Machine-learning estimates, not calculations

We ran estimated HSE06 on the silicon vacancy beside gallium at a carbon site in 4H-SiC and found that its binding energy of the complex formed via Ga_C(+1) + v_Si(0) → Ga_C–v_Si(+1) is 3.96 eV.
We ran estimated hybrid DFT (HSE06) on Hf on Al's site next to interstitial vanadium (V, which isn't a vacancy) in theta-Al2O3 [C2/m] (remark: shallow levels aren't counted) and found that its (+/0) donor level above the valence band is 5.11 eV.
When a complex of a N atom occupying a C site and interstitial F in diamond (C) is calculated with ML-HSE06, the binding energy, neutral complex from neutral partners is 5.68 eV.
We ran estimated r2SCAN on ruthenium hopping via vacancies in Si [Fd-3m] (diamond-cubic, on Si's site, paired with a vacancy of Si, charge 0) and found that its rate-limiting migration barrier is 1.76 eV.
When iron at an aluminum site beside boron replacing an aluminum atom in wurtzite AlN [P63mc] is calculated with ML-predicted HSE06 (remark: shallow levels aren't counted), the E(+1/0) − E_VBM is 0.71 eV.
When boron replacing a germanium atom next to a tungsten atom occupying a germanium site in diamond-cubic Ge [Fd-3m] is calculated with surrogate HSE06, the binding energy at E_F = mid-gap is 0.42 eV.
When substitutional As on the Mo site with one W atom in place of a host Mo atom as its nearest neighbour in 2H-MoS2 [P63/mmc] is calculated with ML-predicted HSE06 (remark: shallow levels aren't counted), the depth of the 0/-1 level below the CBM is 1.16 eV.
When interstitially diffusing Pd [0] in In2O3 (bixbyite) is calculated with ML-predicted r2SCAN, the rate-limiting migration barrier is 0.83 eV.